Surrogate-model predictions

We ran ML-estimated r²SCAN+rVV10 on a film of CoSn$_{2}$(101) on Y$_{5}$Ge$_{3}$(10-10) and found that its separation work is 2.26 J m-2. When a film of V$_{5}$Si$_{3}$(100) on TiC(100) is calculated with ML-estimated r²SCAN+rVV10, the separation work is 3.4 J m-2. When I4/m Ti5Se4(100) on Fm-3m CsH(100) is calculated with ML-estimated r²SCAN+rVV10 (remark: this method failed a lab check: work of separation), the separation work is 0.49 J m-2. We ran ML-estimated r²SCAN+rVV10 on a film of CuAlTe$_{2}$(001) on BaBiO$_{3}$(10-1) and found that its separation work is 0.96 J m-2. When a film of Li$_{2}$AgSb(110) on GdNbO$_{4}$(110) is calculated with ML-estimated r²SCAN+rVV10, the separation work is 0.98 J m-2. When a film of LaZn$_{5}$(10-10) on Pd$_{3}$Sn(110) is calculated with ML-estimated r²SCAN+rVV10, the separation work is 4.02 J m-2. When a film of cubic CuI(110) on InN(10-10) is calculated with ML-estimated r²SCAN+rVV10, the separation work is 1.15 J m-2. We ran ML-estimated r²SCAN+rVV10 on a film of In(110) on YAg(110) and found that its separation work is 1.98 J m-2. We ran ML-estimated r²SCAN+rVV10 on I-42m Ag2BaGeS4(100) on R3m InSe(0001) and found that its separation work is 0.25 J m-2. When a film of Pt$_{2}$Ge(11-21) on Zr(10-11) is calculated with ML-estimated r²SCAN+rVV10, the separation work is 4.4 J m-2. We ran ML-estimated r²SCAN+rVV10 on a film of Co$_{2}$MnSi(111) on SrPd$_{5}$(10-10) and found that its separation work is 3.9 J m-2. We ran ML-estimated r²SCAN+rVV10 on a film of LaH$_{2}$(110) on RuB$_{2}$(110) and found that its separation work is 2.11 J m-2. When F-43m BAs(110) on R-3m NaErS2(10-14) is calculated with ML-estimated r²SCAN+rVV10, the separation work is 0.4 J m-2. When Rh(001) on top of WSi-terminated W$_{5}$Si$_{3}$(110) is calculated with ML-estimated r²SCAN+rVV10 (remark: this method has passed no lab check, and failed one on pairs that react), the ideal work of separation (W$_{sep}$) is 5.67 J m-2. When Fm-3m LaS(100) on P42/mnm SnO2(110) is calculated with ML-estimated r²SCAN+rVV10 (remark: this method failed a lab check: work of separation), the separation work is 2.39 J m-2. When a film of MgCu$_{2}$(111) on Ti$_{3}$Al(0001) is calculated with ML-estimated r²SCAN+rVV10, the separation work is 3.89 J m-2. When a film of HfTe$_{2}$(0001) on Ag$_{2}$SO$_{4}$(001) is calculated with ML-estimated r²SCAN+rVV10 (remark: this method failed a lab check: work of separation), the separation work is 0.43 J m-2. We ran ML-estimated r²SCAN+rVV10 on a film of MgTe$_{2}$(100) on CdO(100) and found that its separation work is 0.43 J m-2. When a film of NiAs(10-10) on Co$_{2}$FeAl(110) is calculated with ML-estimated r²SCAN+rVV10, the separation work is 2.49 J m-2. We ran ML-estimated r²SCAN+rVV10 on Pm-3m Cu3Au(111) on P6422 TaSi2(0001) and found that its separation work is 3.45 J m-2. When a film of tetragonal YSi$_{2}$(001) on IrO$_{2}$(110) is calculated with ML-estimated r²SCAN+rVV10, the separation work is 3.42 J m-2. When a film of ZrW$_{2}$(100) on CaS(100) is calculated with ML-estimated r²SCAN+rVV10 (remark: this method failed a lab check: work of separation), the separation work is 1.37 J m-2. We ran ML-estimated r²SCAN+rVV10 on a film of Au(110) on BaI$_{2}$(101) (remark: this method failed a lab check: work of separation) and found that its separation work is 0.71 J m-2. When Cmcm Pd3S(001) on Pnma TiB(210) is calculated with ML-estimated r²SCAN+rVV10, the separation work is 3.57 J m-2.